A fitted model's guesses for materials that may not exist (not calculations)

Task: estimate the ML-r2SCAN+SOC result for Pb5(LaO4)3I in P63/m.
Answer: spin-splitting coefficient α for conduction electrons 0.0000 eV Å

Task: estimate the ML-r2SCAN+SOC result for tetragonal RbI2 in I4/mmm.
Answer: spin-splitting coefficient α for conduction electrons 0.0000 eV Å

Task: estimate the ML-r2SCAN+SOC result for tetragonal CaGe2B2O8 in P-42m.
Answer: spin-splitting coefficient α for conduction electrons 0.0035 eV Å

Task: estimate the ML-r2SCAN+SOC result for tetragonal NaCeMo2O8 in I-4.
Answer: spin-splitting coefficient α for conduction electrons 0.0744 eV Å

Task: estimate the ML-r2SCAN+SOC result for monoclinic C5H5MgBrN6O in P2_1/c.
Answer: spin-splitting coefficient α for conduction electrons 0.0000 eV Å

Task: estimate the ML-r2SCAN+SOC result for monoclinic CdZr(PO4)2 in C2/m.
Answer: spin-splitting coefficient α for conduction electrons 0.0000 eV Å

Q: What does ML-r2SCAN+SOC give for monoclinic CsAuI4 in P2_1/c?
A: The spin-splitting coefficient α for conduction electrons is 0.0000 eV Å.

Task: estimate the ML-r2SCAN+SOC result for tetragonal CsAg2VSe4 in I-42m.
Answer: spin-splitting coefficient α for conduction electrons 0.0834 eV Å